Neural-network predictions for materials that may not exist (not simulated directly).

ML-r²SCAN+rVV10 predicts that SSb2 in Pa-3, cubic has a density of states at the Fermi level of 0.123 per eV per atom.